RuP2O6 (C2/c, #15), temperature: 300 K by ML-DFT-r2SCAN => frequency below which heat is carried (50%) 62.1 cm-1
Al2Cu6SnTe5 (aluminum copper tin telluride) (Pmmm, #47), temperature: 300 K by ML-r2SCAN+rVV10 => frequency below which heat is carried (50%) 30.5 cm-1
LaYO2Te (P21/m, #11), temperature: 300 K by ML-DFT-r2SCAN => frequency below which heat is carried (50%) 53.0 cm-1
Y2SeO6 (P21/c, #14), temperature: 300 K by ML-DFT-r2SCAN => frequency below which heat is carried (50%) 62.5 cm-1
K2PuO3 (potassium plutonium oxide) (Cm, #8), temperature: 300 K by ML-DFT-r2SCAN => frequency below which heat is carried (50%) 47.7 cm-1
AgZn2GaS4 (silver zinc gallium sulfide) (I-4, #82), temperature: 300 K by ML-r2SCAN+rVV10 => frequency below which heat is carried (50%) 32.6 cm-1
Ba3CeLuS6 (barium cerium lutetium sulfide) (R-3c, #167), temperature: 300 K by ML-r2SCAN+rVV10 => frequency below which heat is carried (50%) 38.2 cm-1
Ca2MnWO6 (calcium manganese tungsten oxide) (C2, #5), temperature: 300 K by ML-r2SCAN+U => frequency below which heat is carried (50%) 57.2 cm-1
Ti4Sr4SiGe7O28 (C2, #5), temperature: 300 K by ML-DFT-r2SCAN => frequency below which heat is carried (50%) 58.8 cm-1
TiPb2O5 (titanium lead oxide) (I41/a, #88), temperature: 300 K by ML-r2SCAN+rVV10 => frequency below which heat is carried (50%) 40.3 cm-1
Ca2BTaO6 (Pc), at 300 K by ML-DFT-r2SCAN => frequency below which heat is carried (50%) 55.5 cm-1
YBa2P3O7 (Pmmm, #47), temperature: 300 K by ML-r2SCAN+U => frequency below which heat is carried (50%) 49.4 cm-1
GaIn3C6N12 (R-3c, #167), temperature: 300 K by ML-DFT-r2SCAN => frequency below which heat is carried (50%) 54.4 cm-1
C10H12IN5O3 (P21/c, #14), temperature: 300 K by ML-r2SCAN+rVV10 => frequency below which heat is carried (50%) 40.0 cm-1
Li7TaO6 (lithium tantalum oxide) (R3, #146), temperature: 300 K by ML-DFT-r2SCAN => frequency below which heat is carried (50%) 64.2 cm-1
MgAl2Se4 (magnesium aluminum selenide) (P-42m, #111), temperature: 300 K by ML-r2SCAN+rVV10 => frequency below which heat is carried (50%) 57.1 cm-1
Bi2InTaRa2O9 (P-1, #2), temperature: 300 K by ML-DFT-r2SCAN => frequency below which heat is carried (50%) 36.8 cm-1
LuCoMoO6 (lutetium cobalt molybdenum oxide) (P-31c, #163), temperature: 300 K by ML-r2SCAN+U => frequency below which heat is carried (50%) 63.0 cm-1
BaMg2OsH8 (P42/mmc), at 300 K by ML-DFT-r2SCAN => frequency below which heat is carried (50%) 53.7 cm-1
BaPuO4(OH)·H2O (P-1, #2), temperature: 300 K by ML-r2SCAN+U => frequency below which heat is carried (50%) 39.8 cm-1
CaTe2 (calcium telluride) (Pa-3, #205), temperature: 300 K by ML-DFT-r2SCAN => frequency below which heat is carried (50%) 30.9 cm-1
AsN5 (Cm, #8), temperature: 300 K by ML-r2SCAN+rVV10 => frequency below which heat is carried (50%) 76.2 cm-1
scheelite-type LuLiF4, temperature: 300 K by ML-DFT-r2SCAN => frequency below which heat is carried (50%) 49.0 cm-1
PtO (platinum oxide) (P212121, #19), temperature: 300 K by ML-DFT-r2SCAN => frequency below which heat is carried (50%) 71.3 cm-1
PdCu2Li4Sr4Rb2Se7 (I4/mmm, #139), temperature: 300 K by ML-DFT-r2SCAN => frequency below which heat is carried (50%) 47.4 cm-1
ZrPd2O6 (R3m), at 300 K by ML-DFT-r2SCAN => frequency below which heat is carried (50%) 75.1 cm-1
Ag5In15Sb4As6S10 (P-4m2, #115), temperature: 300 K by ML-r2SCAN+rVV10 => frequency below which heat is carried (50%) 28.8 cm-1
Re6FeP3H12O12 (Fmm2, #42), temperature: 300 K by ML-r2SCAN+U => frequency below which heat is carried (50%) 47.6 cm-1
Sr5O10As2 (P-1, #2), temperature: 300 K by ML-DFT-r2SCAN => frequency below which heat is carried (50%) 42.5 cm-1
ZnV6Mg3Sb2O24 (P-1, #2), temperature: 300 K by ML-DFT-r2SCAN => frequency below which heat is carried (50%) 55.6 cm-1
Tm2Ba3I2O5 (I4/mmm, #139), temperature: 300 K by ML-DFT-r2SCAN => frequency below which heat is carried (50%) 52.9 cm-1
AgBS2 (C2/m, #12), temperature: 300 K by ML-DFT-r2SCAN => frequency below which heat is carried (50%) 54.6 cm-1